Estimates, from a fitted model

ML-estimated formation enthalpy [eV/atom]
tetragonal AgO2 (space group I-42d) 0.10
IrTe7 -0.11
cesium tetrachloroaurate -1.1
titanium dicarbide -0.37
Rb6Tl3AuCl16 -1.5
Na3Ta2Se11 -0.76
cubic Nd3P5O12 (space group I-43m) -2.8
CuSi -0.04
LiZnNO4 -1.2
Se3I2 -0.01
lithium tetrachloroiodate -0.9
YAu2 -0.8
V2Eu2MgBe4Pt2 -0.42
NaYbH4 -0.48
Ga3Pt -0.47
La3AlSe6 -2.0
LaPd2 -0.8
orthorhombic GdCo0.95Pd0.05O2.968 (space group Pnma) -2.6
cubic FeTl (space group Pm-3m) 0.27
KNiN -0.14
NdYO2F2 -4.2
CsNdSe2 -2.0
GaMo2 -0.12
orthorhombic BaHN (space group Pnma) -0.72